monolayer ZrS$_3$ on a Mo(110) electrode
functional: ML-r²SCAN+rVV10
work of separation without relaxation: 4.97 J/m^2

monolayer InSe on a HfTe$_2$ electrode
functional: ML-r²SCAN+rVV10
work of separation without relaxation: 0.26 J/m^2

monolayer GeSe on a NbN(100) electrode
functional: ML-r²SCAN+rVV10
work of separation without relaxation: 1.57 J/m^2

monolayer MoSe2 on Ag(110)
functional: ML-r²SCAN+rVV10
work of separation without relaxation: 0.77 J/m^2

monolayer PtSe2 on ZrC(100)
functional: ML-r²SCAN+rVV10
work of separation without relaxation: 0.78 J/m^2

monolayer SnS on Ir(110)
functional: ML-r²SCAN+rVV10
work of separation without relaxation: 3.60 J/m^2

monolayer PbI2 on Os(0001)
functional: ML-r²SCAN+rVV10
work of separation without relaxation: 0.61 J/m^2

monolayer HfS2 on PtTe
functional: ML-r²SCAN+rVV10
work of separation without relaxation: 0.28 J/m^2

monolayer Bi$_2$Te$_3$ on a Sn(101) electrode
functional: ML-r²SCAN+rVV10
work of separation without relaxation: 0.41 J/m^2

monolayer TiS$_3$ on a NiSi$_2$(110) electrode
functional: ML-r²SCAN+rVV10
work of separation without relaxation: 0.56 J/m^2

monolayer ZrS3 on NbN(100)
functional: ML-r²SCAN+rVV10
work of separation without relaxation: 2.65 J/m^2

monolayer MoSi$_2$N$_4$ on a Hf(0001) electrode
functional: ML-r²SCAN+rVV10
work of separation without relaxation: 0.38 J/m^2